Values estimated by a neural network (not simulated directly):

According to ML-HSE06+SOC, Cd0.125Zn0.875O/Mg0.125Cd0.125Zn0.75O on ZnO(0001) (remark: this method failed a lab check) has a conduction-band edge of Mg0.125Cd0.125Zn0.75O above that of Cd0.125Zn0.875O of 0.16 eV.
At the ML-HSE06+SOC level, the InGaAs (In content 31.25%)/AlGaSb (Al content 68.75%) heterojunction, pseudomorphic on Ge(001) (remark: this method failed a lab check) shows a conduction-band edge of Al0.6875Ga0.3125Sb above that of In0.3125Ga0.6875As of 0.37 eV.
At the ML-HSE06+SOC level, the SiGe (Ge content 21.875%)/InAlP (In content 56.25%) heterojunction, pseudomorphic on GaAs(001) (remark: this method failed a lab check) shows a conduction-band edge of In0.5625Al0.4375P above that of Si0.78125Ge0.21875 of 0.58 eV.
According to ML-HSE06+SOC, Al0.25Ga0.75As0.1875Sb0.8125/In0.1875Ga0.8125As on InP(001) (remark: this method failed a lab check) has a conduction-band edge of In0.1875Ga0.8125As above that of Al0.25Ga0.75As0.1875Sb0.8125 of -0.81 eV.
According to ML-HSE06+SOC, In0.9375Ga0.0625As/In0.1875Al0.5Ga0.3125P0.1875Sb0.8125 on Ge(110) (remark: this method failed a lab check) has a conduction-band edge of In0.1875Al0.5Ga0.3125P0.1875Sb0.8125 above that of In0.9375Ga0.0625As of 0.52 eV.
According to ML-HSE06+SOC, the InAlAs (In content 6.25%)/Al0.3125Ga0.6875As0.5625Sb0.4375 heterojunction, pseudomorphic on In0.25Ga0.75As(110) (remark: this method failed a lab check) has a conduction-band edge of Al0.3125Ga0.6875As0.5625Sb0.4375 above that of In0.0625Al0.9375As of 0.07 eV.
According to ML-HSE06+SOC, In0.375Ga0.625As0.875Sb0.125/In0.8125Al0.1875As0.9375P0.0625 on InP(001) (remark: this method failed a lab check) has a conduction-band edge of In0.8125Al0.1875As0.9375P0.0625 above that of In0.375Ga0.625As0.875Sb0.125 of 0.09 eV.
At the ML-HSE06+SOC level, the In0.1875Al0.6875Ga0.125As/ZnCdS (Zn content 50%) heterojunction, pseudomorphic on ZnSe(001) (remark: this method failed a lab check) shows a conduction-band edge of Zn0.5Cd0.5S above that of In0.1875Al0.6875Ga0.125As of -0.59 eV.
According to ML-HSE06+SOC, the CdMgTe (Cd content 62.5%)/Zn0.375Cd0.5625Mg0.0625Te heterojunction, pseudomorphic on Zn0.0625Mg0.9375Te(001) (remark: this method failed a lab check) has a conduction-band edge of Zn0.375Cd0.5625Mg0.0625Te above that of Cd0.625Mg0.375Te of -0.14 eV.
According to ML-HSE06+SOC, the In0.25Al0.1875Ga0.5625As/InGaP (In content 43.75%) heterojunction, pseudomorphic on GaAs0.75Sb0.25(001) (remark: this method failed a lab check) has a conduction-band edge of In0.4375Ga0.5625P above that of In0.25Al0.1875Ga0.5625As of 0.22 eV.
At the ML-HSE06+SOC level, the InGaAs (In content 87.5%)/GaAsP (P content 75%) heterojunction, pseudomorphic on InP(001) (remark: this method failed a lab check) shows a conduction-band edge of GaAs0.25P0.75 above that of In0.875Ga0.125As of 0.55 eV.
According to ML-HSE06+SOC, the InAlP (In content 50%)/AlGaAs (Al content 75%) heterojunction, pseudomorphic on GaAs0.3125P0.6875(001) (remark: this method failed a lab check) has a conduction-band edge of Al0.75Ga0.25As above that of In0.5Al0.5P of 0.08 eV.
According to ML-HSE06+SOC, In0.3125Ga0.6875Sb/Al0.1875Ga0.8125As0.5Sb0.5 on InP(001) (remark: this method failed a lab check) has a conduction-band edge of Al0.1875Ga0.8125As0.5Sb0.5 above that of In0.3125Ga0.6875Sb of -0.04 eV.
According to ML-HSE06+SOC, the InGaAs (In content 56.25%)/In0.6875Al0.25Ga0.0625As heterojunction, pseudomorphic on AlAs0.6875Sb0.3125(110) (remark: this method failed a lab check) has a conduction-band edge of In0.6875Al0.25Ga0.0625As above that of In0.5625Ga0.4375As of 0.21 eV.
According to ML-HSE06+SOC, the GaAsP (P content 81.25%)/CdMgS (Cd content 56.25%) heterojunction, pseudomorphic on Si0.1875Ge0.8125(001) (remark: this method failed a lab check) has a conduction-band edge of Cd0.5625Mg0.4375S above that of GaAs0.1875P0.8125 of -0.29 eV.
At the ML-HSE06+SOC level, the GaAsSb (Sb content 43.75%)/Zn0.6875Cd0.3125Se0.5625Te0.4375 heterojunction, pseudomorphic on In0.6875Al0.3125P(110) (remark: this method failed a lab check) shows a conduction-band edge of Zn0.6875Cd0.3125Se0.5625Te0.4375 above that of GaAs0.5625Sb0.4375 of 0.03 eV.
At the ML-HSE06+SOC level, the In0.4375Al0.375Ga0.1875P/Al0.125Ga0.875As0.0625Sb0.9375 heterojunction, pseudomorphic on InP(001) (remark: this method failed a lab check) shows a conduction-band edge of Al0.125Ga0.875As0.0625Sb0.9375 above that of In0.4375Al0.375Ga0.1875P of 0.30 eV.
At the ML-HSE06+SOC level, the Si0.53125Ge0.40625Sn0.0625/SiGe (Ge content 21.875%) heterojunction, pseudomorphic on Si0.75Ge0.25(001) (remark: this method failed a lab check) shows a conduction-band edge of Si0.78125Ge0.21875 above that of Si0.53125Ge0.40625Sn0.0625 of -0.10 eV.
According to ML-HSE06+SOC, the In0.875Ga0.125As0.625P0.375/InAlAs (In content 56.25%) heterojunction, pseudomorphic on InP(001) (remark: this method failed a lab check) has a conduction-band edge of In0.5625Al0.4375As above that of In0.875Ga0.125As0.625P0.375 of 0.42 eV.
At the ML-HSE06+SOC level, the HgMgS (Hg content 43.75%)/aluminum arsenide heterojunction, pseudomorphic on GaSb(001) (remark: this method failed a lab check) shows a conduction-band edge of AlAs above that of Hg0.4375Mg0.5625S of 0.57 eV.
At the ML-HSE06+SOC level, the Al0.375Ga0.625As0.5625Sb0.4375/AlGaAs (Al content 75%) heterojunction, pseudomorphic on Ge(110) (remark: this method failed a lab check) shows a conduction-band edge of Al0.75Ga0.25As above that of Al0.375Ga0.625As0.5625Sb0.4375 of 0.04 eV.
According to ML-HSE06+SOC, the CdSTe (Te content 6.25%)/In0.0625Al0.25Ga0.6875As0.4375Sb0.5625 heterojunction, pseudomorphic on Hg0.3125Zn0.6875S0.9375Se0.0625(110) (remark: this method failed a lab check) has a conduction-band edge of In0.0625Al0.25Ga0.6875As0.4375Sb0.5625 above that of CdS0.9375Te0.0625 of 0.61 eV.
At the ML-HSE06+SOC level, Cd0.25Mg0.75Te/Cd0.6875Mg0.3125Te on CdTe(001) (remark: this method failed a lab check) shows a conduction-band edge of Cd0.6875Mg0.3125Te above that of Cd0.25Mg0.75Te of -0.43 eV.
According to ML-HSE06+SOC, the In0.125Al0.375Ga0.5N/AlGaN (Al content 31.25%) heterojunction, pseudomorphic on GaN(10−10) (remark: this method failed a lab check) has a conduction-band edge of Al0.3125Ga0.6875N above that of In0.125Al0.375Ga0.5N of 0.27 eV.